Within ML-r²SCAN+rVV10 shifted to the HSE06 gap, RbSnBr2Cl (P21/m) is found to have a refractive index at long wavelengths of 2.00.